Approximate values: calculated results with some random noise added.

For reference, the approximate HSE06 E_bind (positive if bound) for neutral pair from neutral constituents for the complex formed by a nitrogen-for-oxygen substitution and an yttrium-for-hafnium substitution (N_O–Y_Hf) in HfZrO4 (Pc, alloy in an ordered configuration) is about 1.8 eV.
The value we adopt for the approximate HSE06 E_bind (positive if bound) for neutral pair from neutral constituents of the complex formed by a fluorine-for-oxygen substitution and a hydrogen interstitial (F_O–H_i) in HfZrO4 (Pc, alloy in an ordered configuration) is about 2.9 eV.
What does approximate HSE06 give for the E_bind (positive if bound) for neutral pair from neutral constituents of Be on B's site next to a vacancy of B in h-BN (P63/mmc) (remark: Be_B–v_B(0) can rearrange into a lower defect; Be_B–v_B(0) has rearranged away from the named sites; Be_B–v_B can rearrange into a lower defect; v_B can rearrange into a lower defect)? 2.8 eV.
The entry for the complex formed by a germanium-for-indium substitution and a fluorine interstitial (Ge_In–F_i) in bixbyite In2O3 (remark: Ge_In–F_i can rearrange into a lower defect; F_i can rearrange into a lower defect) records the approximate HSE06 E_bind (positive if bound) for neutral pair from neutral constituents as 2.80 eV.
For a system consisting of the complex formed by a fluorine-for-carbon substitution and a germanium-for-silicon substitution (F_C–Ge_Si) in 4H-SiC, the approximate HSE06 E_bind (positive if bound) for neutral pair from neutral constituents is about 0.64 eV.
Method: approximate HSE06; property: E_bind (positive if bound) for neutral pair from neutral constituents; structure: O on P's site next to P on In's site in zinc-blende InP (F-43m); value: 1.8 eV.
The approximate HSE06 result for the E_bind (positive if bound) for neutral pair from neutral constituents of the complex formed by a beryllium-for-gallium substitution and a tellurium-for-arsenic substitution (Be_Ga–Te_As) in zinc blende GaAs (F-43m) is about 1.65 eV.
The approximate HSE06 value of the E_bind (positive if bound) for neutral pair from neutral constituents for Te on As's site next to a vacancy of As in CuAu-I ordered InGaAs2 (P-4m2, an ordered alloy) is about -0.02 eV.
Estimated E_bind (positive if bound) for neutral pair from neutral constituents for the complex formed by a boron-for-silicon substitution and a germanium-for-silicon substitution (B_Si–Ge_Si) in 4H-SiC (approximate HSE06): 0.77 eV.
In this work, the E_bind (positive if bound) for neutral pair from neutral constituents for Mg on Al's site next to Sc on Al's site in wurtzite AlN (P63mc) at the approximate HSE06 level is about -0.25 eV.
We consider the complex formed by a carbon-on-silicon antisite and a carbon-on-silicon antisite (C_Si–C_Si) in 4H-SiC, for which the approximate HSE06 E_bind (positive if bound) for neutral pair from neutral constituents is 0.21 eV.
For the E_bind (positive if bound) for neutral pair from neutral constituents of the complex formed by a lanthanum-for-hafnium substitution and an oxygen vacancy (La_Hf–V_O) in monoclinic HfO2, approximate HSE06 yields 4.04 eV.
The E_bind (positive if bound) for neutral pair from neutral constituents for Hf on In's site next to interstitial H in InGaZnO4 (P2/m, an ordered alloy), according to approximate HSE06, is 0.0 eV.
With approximate HSE06, the E_bind (positive if bound) for neutral pair from neutral constituents for the complex formed by a chlorine-for-sulfur substitution and an oxygen-for-sulfur substitution (Cl_S–O_S) in 2H-WS2 (P63/mmc) is about 0.60 eV.
Turning to the complex formed by a sulfur-for-nitrogen substitution and a tin-for-gallium substitution (S_N–Sn_Ga) in wurtzite GaN, the approximate HSE06 E_bind (positive if bound) for neutral pair from neutral constituents amounts to about -0.92 eV.
Using approximate HSE06, we find that the E_bind (positive if bound) for neutral pair from neutral constituents for the complex formed by a carbon-for-sulfur substitution and a molybdenum vacancy (C_S–V_Mo) in 2H-MoS2 (P63/mmc) (remark: C_S–v_Mo can rearrange into a lower defect) is about 2.08 eV.
For a vacancy of O next to a vacancy of Y in cubic Y2O3 (Ia-3), approximate HSE06 gives the E_bind (positive if bound) for neutral pair from neutral constituents as about 6.36 eV.
Approximate HSE06 | the complex formed by a gallium-on-antimony antisite and a tellurium-for-antimony substitution (Ga_Sb–Te_Sb) in cubic GaSb (remark: Ga_Sb(0) may not be converged) | E_bind (positive if bound) for neutral pair from neutral constituents | 0.84 eV
